Estimated by a model fitted to DFT

| Compound | Symmetry | Case | Functional | Remark | Result |
|---|---|---|---|---|---|
| rutile tin dioxide | P42/mnm | defect pair of an In-on-Sn substitution and a Ge-on-Sn substitution | ML-predicted HSE06 | shallow levels aren't counted | transition level above valence band (+1/0) 0.26 eV |
| B3 aluminum arsenide | - | defect pair of an interstitial H atom and an interstitial Cu atom | ML-HSE06 | - | binding energy (positive if they attract) (Cu_i(+1) + H_i(+1) → Cu_i–H_i(+2)) -0.18 eV |
| monoclinic ordered Hf0.5Zr0.5O2 | Pc | defect pair of a Mn-on-Hf substitution and a Be-on-Hf substitution, ordered arrangement of the alloy atoms | ML-predicted HSE06 | - | binding energy (positive if they attract) (Fermi level at mid-gap) 0.02 eV |
| cubic cadmium telluride | F-43m | Si_i migration, zinc-blende, net charge +4 | ML-r2SCAN | - | migration barrier 1.3 eV |
| hexagonal boron nitride | - | defect pair of an interstitial Cr atom and a W-on-B substitution | estimated HSE06 | - | binding energy (positive if they attract) (W_B(+1) + Cr_i(+2) → W_B–Cr_i(+3)) -0.81 eV |
| monoclinic hafnium oxide | - | defect pair of a Zr-on-Hf substitution and a Mn-on-Hf substitution | surrogate HSE06 | - | binding energy (positive if they attract) (Mn_Hf(0) + Zr_Hf(0) → Mn_Hf–Zr_Hf(0)) 0.01 eV |
| α-Al2O3 | R-3c | N on O's site next to interstitial Cl | ML-HSE06 | shallow levels aren't counted | transition level above valence band (-1/-2) 5.16 eV |
| 4H-silicon carbide | - | defect pair of an interstitial Mn atom and a S-on-C substitution | ML-estimated HSE06 | - | binding energy (positive if they attract) (S_C(+2) + Mn_i(0) → S_C–Mn_i(+2)) -0.1 eV |